# Properties predicted by machine learning (not first-principles results)

crystal; space group; theory; elastic constant (C44) [GPa]
BeCd4Te5; R3m, #160; ML-r2SCAN+rVV10; 13.7